GaYLiPN<sub>4</sub> [I-4, No. 82]; ML-HSE; estimated electronic band gap: 4.61 eV
CsLaWO<sub>3</sub>Cl<sub>2</sub> [P2<sub>1</sub>/m, No. 11]; ML-HSE; estimated electronic band gap: 2.02 eV
Cd2Al4SnGeP8 [P4/nmm]; ML-HSE; estimated electronic band gap: 1.52 eV
In<sub>2</sub>Mg<sub>3</sub>S<sub>6</sub> [P-3m1, No. 164]; ML-HSE; estimated electronic band gap: 2.16 eV
CsRbZrO3 [C2/c]; ML-HSE; estimated electronic band gap: 5.02 eV
Ga<sub>3</sub>BaTeAs<sub>2</sub>N [P-1, No. 2]; ML-G0W0 from HSE06 with spin-orbit coupling; estimated electronic band gap: 1.44 eV
Sr2GeO4 [I-42d]; ML-DD-r2SCANH with spin-orbit coupling; estimated electronic band gap: 7.02 eV
VCsS<sub>3</sub> [Immm, No. 71]; ML-HSE; estimated electronic band gap: 1.25 eV
Mg<sub>2</sub>CaF<sub>6</sub> [P-31m, No. 162]; ML-DD-r2SCANH with spin-orbit coupling; estimated electronic band gap: 11.26 eV
BiGa<sub>16</sub>As<sub>15</sub> [P-4m2, No. 115]; ML-DD-r2SCANH; estimated electronic band gap: 0.86 eV
RuBaF<sub>6</sub> [R-3m, No. 166]; ML-HSE; estimated electronic band gap: 2.51 eV
ZrC<sub>2</sub>S<sub>4</sub>O<sub>9</sub> [P4/nmm, No. 129]; ML-HSE; estimated electronic band gap: 3.23 eV